Cs4SnSe2O2 in P-1, no. 2 | ML-r2SCAN meta-GGA | formation energy from the elements: -1.47 eV/atom
Zr2NH2 in P-3m1, no. 164 | ML-r2SCAN meta-GGA | formation energy from the elements: -1.13 eV/atom
Tb2Ni4CuGa3 in P-4m2, no. 115 | ML-r2SCAN meta-GGA | formation energy from the elements: -0.52 eV/atom
Mg4Pd2CuAg in R-3m | ML-r2SCAN meta-GGA | formation energy from the elements: -0.42 eV/atom